Surrogate-model predictions for known or invented materials:

When LiIO₂F₂ (space group Cmcm, #63) is calculated with ML-DFT-r2SCAN, the hole mass is 3.14 m_e.

When NaSi₂N₃ (space group C2/c, #15) is calculated with ML-DFT-r2SCAN, the hole mass is 1.70 m_e.